MgZnSi2As4 (space group I-4), (102) surface
functional: ML-DFT-r2SCAN
surface formation energy: 0.74 J/m^2

two-layer ScSiTe3
functional: ML-r²SCAN+rVV10
remark: this method failed a lab check
work of separation W_sep: 0.267 J/m^2

orthorhombic MoCr2C (space group Cmcm), (101) surface
functional: ML-DFT-r2SCAN
work function φ: 4.53 eV

monoclinic RbLiCoMnSe3 (space group C2/m)
functional: ML-r²SCAN+rVV10
G: 14.4 GPa

tetragonal Nb2MnFe (space group P4/mmm)
functional: ML-DFT-r2SCAN
bare plasma frequency ωpl: 4.85 eV

orthorhombic ScRh3 (space group Imm2), (010) surface
functional: an ML model of the study of adsorption in HSE06+D4 (starting from r²SCAN's structures)
H adsorption energy (HSE06+D4): -1.14 eV

melt-quenched amorphous LaZrOxNy (La:Zr = 53:47, O:N = 70:30)
functional: ML-r²SCAN with HSE06's shift
remark: a learned potential made the glass; this method failed a lab check
estimated optical band gap (Tauc): 3.31 eV

orthorhombic Ac6Mg5In (space group Cmmm)
functional: ML-DFT-r2SCAN
bare plasma frequency ωpl: 2.65 eV

PdH contact to InGaP2(110)
functional: ML-DFT-r2SCAN
interfacial energy γ: -0.23 J/m^2

Nb2C(0001)–Sr(001) interface
functional: ML-r²SCAN+rVV10
remark: this method failed a lab check
W_sep: 1.80 J/m^2

amorphous Nb62Ti20Ta10Ge8 oxide
functional: ML-r²SCAN+rVV10
remark: a learned potential made the glass
mass density ρm: 4.51 g/cm^3

tetragonal CaCd4Se5 (space group I-4)
functional: ML-DD-r²SCANH with spin-orbit coupling
estimated band gap Eg: 2.44 eV